Estimated by a model fitted to DFT

Within surrogate r2SCAN+rVV10, the orthorhombic hafnium pentatelluride (010)/tetragonal Ba₂ZnN₂(101) interface (remark: this method failed a lab check: work of separation) is found to have a W_sep of 0.6 J/m^2.
the rutile ruthenium dioxide (100)/tetragonal PdHg(101) interface was studied in surrogate r2SCAN+rVV10, where its W_sep equals 1.1 J/m^2.